# Machine-learning estimates for real and hypothetical materials

hexagonal Fe3Ag in #176 by ML-r²SCAN -> average phonon frequency 171 cm-1
orthorhombic Co2AlGa in #47 by ML-r²SCAN -> average phonon frequency 236 cm-1
LiMg2AlS4 in I-42m by ML-r²SCAN -> average phonon frequency 270 cm-1
AuPtIn4S8 in R3m by ML-r²SCAN -> average phonon frequency 183 cm-1
monoclinic Mg3MnCo3Ni5 in #6 by ML-r²SCAN -> average phonon frequency 205 cm-1
tetragonal cesium monosilicide (CsSi) in #142 by ML-r²SCAN -> average phonon frequency 135 cm-1
orthorhombic Sr3HfH10 in #63 by ML-r²SCAN -> average phonon frequency 742 cm-1
monoclinic PtTe2F in #12 by ML-r²SCAN+rVV10 -> average phonon frequency 151 cm-1
tetragonal LiCuTe in #129 by ML-r²SCAN -> average phonon frequency 154 cm-1
Sr2Bi2Te5 in P-3m1 by ML-r²SCAN+rVV10 -> average phonon frequency 89 cm-1
Y3MgO in Pm-3m by ML-r²SCAN -> average phonon frequency 187 cm-1
K3TaNb2B6O18 in Pmn21 by ML-r²SCAN -> average phonon frequency 519 cm-1
triclinic Ca3CoBiO6 in #2 by ML-r²SCAN+U -> average phonon frequency 289 cm-1
Ge2SeS in P21/m by ML-r²SCAN -> average phonon frequency 153 cm-1
trigonal Sr2Sb2Se5 in #164 by ML-r²SCAN+rVV10 -> average phonon frequency 113 cm-1
cubic BaNb4Sb12 in #204 by ML-r²SCAN -> average phonon frequency 130 cm-1
monoclinic Fr4CaCdPb2 in #12 by ML-r²SCAN -> average phonon frequency 65.6 cm-1
rhombohedral NaLi15O8 in #160 by ML-r²SCAN -> average phonon frequency 425 cm-1
orthorhombic BaSrSn in #62 by ML-r²SCAN -> average phonon frequency 80 cm-1
rhombohedral RbLuO2 in #166 by ML-r²SCAN -> average phonon frequency 244 cm-1
monoclinic ZnLa2RhO6 in #14 by ML-r²SCAN -> average phonon frequency 296 cm-1
LaH9C8N2O3 in P-1 by ML-r²SCAN -> average phonon frequency 1078 cm-1
cubic Y3Bi5O12 in #217 by ML-r²SCAN -> average phonon frequency 286 cm-1
monoclinic Y5W2O12 in #12 by ML-r²SCAN -> average phonon frequency 344 cm-1